Predictions of a model fitted to DFT for possibly hypothetical materials (not calculations):

With ML-DFT (r2SCAN), we obtain for Na2W2O7 in Cmce a hole mass of 5 m_e.